ML-r²SCAN predicts that GdLaNiAu [Amm2] has an unscreened plasma frequency of 3.73 eV.

ML-r²SCAN+rVV10 with HSE06 band edges gives a film of hexagonal Al5C3N(0001) on tetragonal Ba3TiS5(001) a valence band offset Ev(Al5C3N) − Ev(Ba3TiS5) of -0.13 eV.

ML-r²SCAN gives Sc15In4NiAs3C11 [C2/c] an unscreened plasma frequency of 2.06 eV.

ML-r²SCAN predicts that Ni6WRh [Cmmm] has a compression modulus of 247 GPa.

ML-r²SCAN+rVV10 with HSE06 band edges gives a film of body-centered tetragonal indium(101) on cubic barium stannate (110) (remark: this method failed a lab check) an electron barrier height of -0.45 eV.

ML-r²SCAN predicts that Sc7Au3N2 [Cmmm] has an E_form of -1.20 eV/atom.

ML-r²SCAN+rVV10 with HSE06 band edges predicts that an antimony dopant on a tin site (SbSn) in SnS2 [P-3m1] (remark: further charges may be stable) has a (−1/0) charge transition level above the VBM of 1.80 eV.

ML-r²SCAN+rVV10 predicts that a-Ta0.78Y0.13Hf0.09O2.33 (remark: a learned potential made the glass) has a modulus of elasticity in tension of 97 GPa.

ML-HSE06 gives Li2Mn10Tl15Ag3Cl40 [P-3m1] a predicted Eg of 3.87 eV.

ML-r²SCAN predicts that Hf5Al11 [P4mm] has an unscreened plasma frequency of 3.61 eV.

ML-r²SCAN gives Cs2C3O5N4 [P2_1/c] a hole effective mass mh* of 20.8 m0.

ML-r²SCAN gives WCoGe [Pmma] a predicted Eg of 0.00 eV.

ML-HSE06 gives an aluminum dopant on a zirconium site (AlZr) in Zr3N4 [I-43d] (remark: further charges may be stable) a (0/+1) charge transition level above the VBM of 0.01 eV.

ML-r²SCAN+rVV10 gives the (001) facet of GeSb2O5 [Pnma] (from the bulk band edges) an IP of 5.47 eV.

ML-r²SCAN+rVV10 gives ZnCd6B2Se7S3 [P2_12_12_1] (at a temperature of 300 K) a phonon thermal conductivity of the isotopically pure crystal of 1.71 W/m·K.

ML-HSE06 + spin-orbit coupling predicts that an Al0.75Ga0.25As0.3125P0.6875/In0.125Al0.875P heterostructure on a (001) GaAs substrate (remark: this method failed a lab check) has a conduction band offset Ec(In0.125Al0.875P) − Ec(Al0.75Ga0.25As0.3125P0.6875) of -0.12 eV.